Estimated by a model fitted to DFT

ML-predicted r2SCAN run on ZrSiO4, Se_int carrying total charge +1, zircon-type finished: energy barrier for diffusion (excluding formation) = 0.5 eV
ML-HSE06 run on wurtzite GaN, first-neighbour pair formed by C substituting for N and a single F interstitial finished: fixed-charge binding energy for C_N(0) + F_i(0) → C_N–F_i(0) = 1.78 eV
ML-predicted r2SCAN run on TiC (Fm-3m), I hopping via vacancies, rock-salt, on Ti's site, paired with a vacancy of Ti finished: energy barrier for diffusion (excluding formation) = 5.27 eV
ML-predicted r2SCAN run on zinc-blende GaSb, Au on interstitial sites [+1] finished: diffusion barrier = 0.35 eV
surrogate HSE06 run on monoclinic HfO2 (P21/c), La in place of one Hf atom beside a F atom occupying an O site (remark: shallow levels aren't counted) finished: +1/0 level below the conduction band minimum = 5.18 eV
ML-estimated HSE06 run on 4H-SiC (P63mc), complex of a Ni atom occupying a Si site and a Fe interstitial (remark: shallow levels aren't counted) finished: +2/+1 level, VBM-referenced = 0.02 eV
ML-estimated HSE06 run on zinc-blende SiGe (F-43m), nearest-neighbor pair of a cobalt atom at an interstitial site and magnesium substituting for germanium, an ordered alloy (remark: shallow levels aren't counted) finished: location of ε(+1/-1) above the valence band edge = 0.1 eV
ML-estimated HSE06 run on HfZrO4 (Pc), 1NN complex of P on the O sublattice with a single C atom replacing Zr, an ordered alloy (remark: shallow levels aren't counted) finished: position of the +7/+5 level above the VBM = 1.24 eV
ML-estimated HSE06 run on bixbyite In2O3, I on O's site next to interstitial F (remark: shallow levels aren't counted) finished: thermodynamic +3/+2 level above the valence band = 0.22 eV
ML-hybrid DFT (HSE06) run on 3C-gallium phosphide, complex of vanadium at an interstitial site and potassium at an interstitial site (remark: shallow levels aren't counted) finished: charge-state transition level (2+/+) referenced to the VBM = 1.33 eV
ML-HSE06 run on β-Si3N4, single Zr atom replacing Si adjacent to a single S atom replacing N finished: binding energy evaluated at mid-gap = 0.17 eV
estimated HSE06 run on α-Ge, Zn_Ge substitutional defect in the first coordination shell of one Zn atom in place of a host Ge atom (remark: shallow levels aren't counted) finished: -1/-2 ionization level above the VBM = 0.15 eV
ML-HSE06 run on baddeleyite (ZrO2), nearest-neighbour configuration of a single Cl interstitial and Li at an interstitial site (remark: shallow levels aren't counted) finished: +3/+2 level, VBM-referenced = 0.33 eV
estimated HSE06 run on zinc-blende ZnSe, Si at a Zn site beside substitutional S on the Se sublattice (remark: shallow levels aren't counted) finished: thermodynamic charge transition level (+2/0) from the valence band = 1.87 eV
ML-HSE06 run on anatase TiO2 (I41/amd), substitutional As on the O site as a nearest neighbour of one Be atom in place of a host Ti atom finished: pair binding energy at total charge +5 = 3.58 eV
surrogate HSE06 run on tetragonal SrTiO3, Br on the O sublattice immediately neighbouring Mn at a site normally held by Sr finished: binding energy of the pair in charge state +5 = 0.26 eV
ML-estimated HSE06 run on α-quartz SiO2, nearest-neighbour configuration of Ga substituting for Si and substitutional Be on the Si site finished: binding energy associated with Be_Si(0) + Ga_Si(-1) → Be_Si–Ga_Si(-1) = 0.93 eV
surrogate r2SCAN run on Sc2O3 (Ia-3), migration of interstitial Ge, bixbyite, charge +2 finished: kinetic barrier to long-range diffusion = 1.69 eV
ML-predicted HSE06 run on wurtzite BeO, Li at an interstitial site as a nearest neighbour of a single F atom replacing O (remark: shallow levels aren't counted) finished: 0/-2 transition level relative to the CBM (downward) = 1.58 eV
estimated HSE06 run on β-Ga2O3 (C2/m), Li on Ga's site next to Mo on Ga's site finished: binding energy (positive if they attract) (Fermi level at the host's own trapped hole's level) = -0.25 eV
surrogate HSE06 run on cubic CaF2, copper substituting for calcium paired with oxygen in place of one fluorine atom finished: binding energy (positive if they attract) (Cu_Ca(+1) + O_F(+1) → Cu_Ca–O_F(+2)) = 0.81 eV
ML-estimated HSE06 run on α-Al2O3 (R-3c), Si_Al substitution beside substitutional silicon on the aluminum sublattice finished: binding energy for E_F pinned at the conduction band's bottom = 0.21 eV
ML-HSE06 run on zinc-blende AlAs, nearest-neighbor pair of Te on the As site and Fe in place of one Al atom finished: complex binding energy with E_F at the conduction band's bottom = 0.74 eV
ML-HSE06 run on Si, interstitial Ta atom with charge +2, diamond-cubic finished: long-range migration barrier = 2.21 eV